| formula | symmetry | system | theory | remark | result |
|---|---|---|---|---|---|
| Ca0.5Pb0.5Hf0.25Sn0.75O3/CaSnO3 heterostructure on LaInO3(001) | - | - | an ML model of a dielectric-dependent hybrid + SOC | this method failed a lab check | conduction band offset ΔEc (positive if lower in the first layer) -1.08 eV |
| SrRhSb3 | Pmn2_1 | - | ML-r2SCAN+rVV10 | - | ωp 3.16 eV |
| Mn2AuS3 | Ibam | S vacancy (V_{S}) diffusion, ion charge: -2, path: the easiest | ML-HSE06 on a learned potential's paths | - | Em 1.06 eV |
| VPd3 contact on BeTe(110) | - | - | ML-DFT (r2SCAN) | - | areal energy density of the interface 0.58 J m-2 |
| SnWO5 | P4/n | - | ML-r2SCAN+U+rVV10 | - | bulk modulus B 51.2 GPa |
| Ti8N(02-21) slab | P-3m1 | - | ML-DFT (r2SCAN) | - | surface energy σ 2.17 J m-2 |
| InCuPtO4 | C2/m | temp. 300 K | ML-DFT (r2SCAN) | - | isotope-pure lattice thermal conductivity (LTC) 9.7 W/m·K |
| Tl2Cr3O12 | Pbam | - | ML-hybrid DFT (HSE06) | - | electronic contribution to the dielectric constant 3.78 |
| GaPWO8 | P-1 | - | ML-r2SCAN+U+rVV10 | - | estimated band-gap energy 2.88 eV |
| F-43m BP(111)B on Cm ScAl3N4(010) [wurtzite (11-20)] | - | - | ML-r2SCAN+rVV10 | this method failed a lab check | ideal work of separation 2.69 J m-2 |
| BaGa3Sn2Ir | Pm | - | ML-DFT (r2SCAN) | - | electron-phonon resistivity at 300 K 50 μΩ·cm |
| Mg2VGa | P63/mmc | - | ML-DFT (r2SCAN) | - | estimated band-gap energy 0.00 eV |